Output of a DFT surrogate for real and hypothetical materials.

Si0.71875Ge0.28125/Si0.5Ge0.5 on Ge(110) by ML-HSE06 + SOC (remark: this method failed a lab check) → Ec(second layer) - Ec(first layer) 0.1 eV